Calculated results with some random noise added

approximate HSE06 gives Sc on Hf's site next to interstitial Cu in baddeleyite-type HfO2 a complex binding energy, Sc_Hf(-1) + Cu_i(-1) → Sc_Hf–Cu_i(-2) of 0.22 eV.